Crystal & Space group & System & Method & Remark & Result \\
\hline
Ga$_{18}$Sm$_5$Ca$_6$TlO$_6$S$_{36}$ & P1 & - & ML-HSE06 & 4f levels left out & estimated energy band gap 2.79 eV \\
Fe3NiP2 & P-62m & (21-30) surface & ML-RPBE & - & O adsorption energy (RPBE) -0.30 eV \\
SbAsTe$_3$ & C2/m & Sb vacancy migration, ion charge: 3, path: the easiest & ML-r2SCAN+rVV10 on a learned potential's paths & - & activation barrier for hopping 1.25 eV \\
OsRu$_6$Fe$_6$Ge(53$\bar{3}$) & C2/m & - & ML-r²SCAN & - & surface energy σ 2.43 J/m² \\
W$_{31}$N$_{48}$ & C2 & - & ML-r²SCAN & - & heat of formation -0.46 eV/atom \\
Rh$_2$Sn$_3$Ti$_2$Ca$_2$ & Pmc2$_1$ & vacancy on the Ca sublattice (V$_\text{Ca}$), defect formation energy minimized over growth conditions & ML-r2SCAN with HSE06 band edges & further charges may be stable & ΔH$_f$ (E$_F$ = E$_{VBM}$ + E$_g$/2) 1.03 eV \\
AlF$_3$ (01$\bar{1}$2)/Cu$_3$Au (111) interface & - & - & ML-r2SCAN+rVV10 with HSE06 band edges & - & Schottky barrier to the conduction band 2.10 eV \\
melt-quenched amorphous Ga$_{46}$Ge$_{20}$Te$_{34}$ & - & - & an ML model of a learned potential & - & density (d) 5.07 g/cm³ \\
Fe$_4$TaSi(10$\bar{1}$1) & P$\bar{6}$m2 & - & ML-r²SCAN & - & WF 4.21 eV \\
Fe$_3$Hf(010) & Cmcm & - & ML-r²SCAN & - & WF 4.08 eV \\
potassium copper trifluoride & R$\bar{3}$ & - & ML-HSE06 & - & estimated energy band gap 4.68 eV \\
melt-quenched amorphous 73SiO$_2$·27ZrO$_2$ & - & - & ML-r2SCAN+rVV10 & a learned potential made the glass & energy of formation from the elements -3.12 eV/atom \\
yttrium borate & Pbam & temperature: 300 & ML-r²SCAN & - & isotopically pure average lattice thermal conductivity at 300 K (r2SCAN, BTE) 6.2 W/m-K \\
NaSbO$_3$–YGaO$_3$ heterointerface grown on SrHf$_{0.25}$Ti$_{0.75}$O$_3$(001) & - & - & an ML model of a dielectric-dependent hybrid with spin–orbit coupling & this method failed a lab check & valence band step from the second layer to the first layer -0.61 eV \\
Ta$_2$Al$_2$KRbO$_6$F$_6$ & Cm & - & ML-HSE06 & - & estimated energy band gap 5.97 eV \\
amorphous Ge68As4Te28 & - & - & ML-r2SCAN with HSE06's shift & a learned potential made the glass; this method failed a lab check & estimated optical band gap (Tauc) 0.33 eV \\